Cu4Sn4Ti3(101) surface [P-42m] | ML-r²SCAN | surface formation energy: 1.37 J m-2
Co10Eu2Rh9Ta3W12 [P-3m1] | ML-r²SCAN | estimated band gap: 0.00 eV
Ba2Sc2Se5 [P-42m] | ML-r²SCAN | shear elastic modulus: 19.3 GPa
NaZn3CuC4O14 [R32] | ML-r²SCAN | effective mass of electrons: 7.6 m_e
BiCeLa2Li4Se8 [P4/mbm] | ML-r2SCAN and r2SCAN+rVV10 | total (electronic + ionic) dielectric constant: 28.9
PtRhTe3 [R-3m] | ML-r2SCAN+D4 | K_0: 57 GPa
Ti3Ga/gallium phosphide (100) | ML-r²SCAN | specific interfacial energy: -0.21 J m-2
monolayer BiOBr on Al(100) | ML-r2SCAN+rVV10 | unrelaxed separation energy per unit area: 0.26 J m-2
Cr2O7Sc2Sr [R32], As_Cr | ML-r2SCAN with HSE06 band edges (remark: further charges may be stable) | charge-state transition level (-/0) referenced to the VBM: 3.34 eV
AlMo5(100) surface [C2/m] | ML-r²SCAN | surface formation energy: 2.83 J m-2
amorphous 43SnO2-41SiO2-16GeO2 (mol%) | ML-r2SCAN+rVV10 (remark: a learned potential made the glass) | density: 4.24 g/cm³
Zr6U4Pa2Ti3C12N3 [I4/mmm] | ML-r²SCAN | estimated band gap: 0.00 eV
Mg3SeS2 [Immm], Br on S's site | ML-HSE (remark: further charges may be stable) | charge-state transition level (0/+) referenced to the VBM: 3.24 eV
In2LaZn(111) surface [P4/mmm] | an ML model of the study of adsorption in HSE06+D4 (starting from r2SCAN's structures) | hydrogen adsorption energy E_ads at the HSE06-D4 level: -0.24 eV
AgLi2Zn [Fm-3m] | ML-r²SCAN | ΔE_f: -0.15 eV per atom
InO3Sc(01-18) surface [R3c] | ML-r2SCAN+rVV10 | ionization potential: 6.14 eV
KO9P3Sr [P-6c2], potassium vacancy (Vac_K) diffusion, ion charge: 1, path: the easiest | ML-HSE06 on a learned potential's paths | migration energy: 0.87 eV
V3Nb13 [P2/m] | ML-r²SCAN | plasma frequency: 5.21 eV
S14Se5Zn10 [P-3m1] | ML-r2SCAN+rVV10 | estimated band gap: 0.75 eV
platinum silicide/zinc sulfide (001) | ML-r²SCAN | specific interfacial energy: 1.09 J m-2
amorphous SiO2/HfO2 with an oxide layer of 75% Bi and 25% Gd | ML-r²SCAN (remark: a learned potential made the glass; this method failed a lab check; the HfO2 is largely crystalline) | change in threshold voltage: -0.667 V
LaNaO12P4 [P2_1/c] | ML-r²SCAN | effective mass of electrons: 27.2 m_e
GePtZr(110) surface [F-43m], from the bulk band edges | ML-HSE | ionization potential: 4.52 eV
C26H30B8NiSn4 [P-1] | ML-r2SCAN+rVV10 | ΔE_f: -0.05 eV per atom